{"compound": "RaMoO4", "space_group": "No. 141", "system": "(100) surface", "method": "ML-r²SCAN", "isotropic surface stress f (tensile positive) [N/m]": 0.5}
{"compound": "Mn2RhGe", "space_group": "No. 44", "system": "(010) surface", "method": "ML-r²SCAN", "isotropic surface stress f (tensile positive) [N/m]": 1.9}
{"compound": "AgTiS2", "space_group": "P-3m1", "system": "(10-10) surface", "method": "ML-r²SCAN", "isotropic surface stress f (tensile positive) [N/m]": 0.3}
{"compound": "barium pyroarsenate", "space_group": "No. 12", "system": "(001) surface", "method": "ML-r²SCAN", "isotropic surface stress f (tensile positive) [N/m]": 0.2}
{"compound": "Co3Ni", "space_group": "No. 194", "system": "(10-11) surface", "method": "ML-r²SCAN", "isotropic surface stress f (tensile positive) [N/m]": 1.8}
{"compound": "Ca3Ga2As4", "space_group": "No. 58", "system": "(100) surface", "method": "ML-r2SCAN+rVV10", "isotropic surface stress f (tensile positive) [N/m]": 0.4}
{"compound": "Pb2ZrGeO6", "space_group": "No. 25", "system": "(114) surface", "method": "ML-r²SCAN", "isotropic surface stress f (tensile positive) [N/m]": 0.8}
{"compound": "SrAgPd6", "space_group": "P4/mmm", "system": "(001) surface", "method": "ML-r²SCAN", "isotropic surface stress f (tensile positive) [N/m]": 1.1}
{"compound": "Sr2Sc2S5", "space_group": "Pbam", "system": "(100) surface", "method": "ML-r²SCAN", "isotropic surface stress f (tensile positive) [N/m]": 0.2}
{"compound": "Pd2MnGa", "space_group": "Fm-3m", "system": "(331) surface", "method": "ML-r²SCAN", "isotropic surface stress f (tensile positive) [N/m]": 2.0}
{"compound": "CeCo2Si2", "space_group": "No. 139", "system": "(101) surface", "method": "ML-r²SCAN", "isotropic surface stress f (tensile positive) [N/m]": 0.8}
{"compound": "IrIn", "space_group": "No. 62", "system": "(101) surface", "method": "ML-r²SCAN", "isotropic surface stress f (tensile positive) [N/m]": 2.0}
{"compound": "Sc3V2Te", "space_group": "No. 164", "system": "(0001) surface", "method": "ML-r²SCAN", "isotropic surface stress f (tensile positive) [N/m]": 0.8}
{"compound": "RaAl2O4", "space_group": "No. 182", "system": "(10-11) surface", "method": "ML-r²SCAN", "isotropic surface stress f (tensile positive) [N/m]": 0.2}
{"compound": "La2Ni2Cu", "space_group": "No. 15", "system": "(001) surface", "method": "ML-r²SCAN", "isotropic surface stress f (tensile positive) [N/m]": 1.5}
{"compound": "Sr2Pd2InSb", "space_group": "No. 122", "system": "(001) surface", "method": "ML-r²SCAN", "isotropic surface stress f (tensile positive) [N/m]": 0.6}
{"compound": "RePd6Au", "space_group": "No. 123", "system": "(101) surface", "method": "ML-r²SCAN", "isotropic surface stress f (tensile positive) [N/m]": 1.8}
{"compound": "Cs5VO5", "space_group": "No. 57", "system": "(100) surface", "method": "ML-r²SCAN", "isotropic surface stress f (tensile positive) [N/m]": 0.4}
{"compound": "La2Sn", "space_group": "No. 63", "system": "(001) surface", "method": "ML-r²SCAN", "isotropic surface stress f (tensile positive) [N/m]": 0.9}
{"compound": "BaGa", "space_group": "No. 63", "system": "(112) surface", "method": "ML-r²SCAN", "isotropic surface stress f (tensile positive) [N/m]": 0.6}
{"compound": "ordered Ca0.25Sr0.75O", "space_group": "No. 65", "system": "(130) surface", "method": "ML-r²SCAN", "isotropic surface stress f (tensile positive) [N/m]": 1.8}
{"compound": "CaVSn", "space_group": "P63/mmc", "system": "(10-14) surface", "method": "ML-r²SCAN", "isotropic surface stress f (tensile positive) [N/m]": 0.7}
{"compound": "Sn6P2TeSe3", "space_group": "No. 12", "system": "(11-2) surface", "method": "ML-r²SCAN", "isotropic surface stress f (tensile positive) [N/m]": 0.3}
{"compound": "face-centered cubic zinc metal", "system": "(100) surface", "method": "ML-r²SCAN", "isotropic surface stress f (tensile positive) [N/m]": 1.3}
{"compound": "SrRhPdGa2", "space_group": "P21/m", "system": "(010) surface", "method": "ML-r2SCAN+rVV10", "isotropic surface stress f (tensile positive) [N/m]": 0.8}
{"compound": "HfTiN2", "space_group": "I41/amd", "system": "(100) surface", "method": "ML-r²SCAN", "isotropic surface stress f (tensile positive) [N/m]": 3.7}
{"compound": "tilasite (CaMg(AsO4)F)", "system": "(100) surface", "method": "ML-r²SCAN", "isotropic surface stress f (tensile positive) [N/m]": 1.6}
{"compound": "BiS2F4", "space_group": "No. 2", "system": "(01-1) surface", "method": "ML-r2SCAN+rVV10", "isotropic surface stress f (tensile positive) [N/m]": 0.2}
{"compound": "VNiZn", "space_group": "No. 129", "system": "(100) surface", "method": "ML-r²SCAN", "isotropic surface stress f (tensile positive) [N/m]": 2.0}
{"compound": "Sc6Mg5Bi", "space_group": "No. 71", "system": "(011) surface", "method": "ML-r²SCAN", "isotropic surface stress f (tensile positive) [N/m]": 0.7}
{"compound": "Mn7Al12", "space_group": "P-1", "system": "(01-1) surface", "method": "ML-r²SCAN", "isotropic surface stress f (tensile positive) [N/m]": 0.9}
{"compound": "HfSnO4", "space_group": "No. 9", "system": "(110) surface", "method": "ML-r²SCAN", "isotropic surface stress f (tensile positive) [N/m]": -0.1}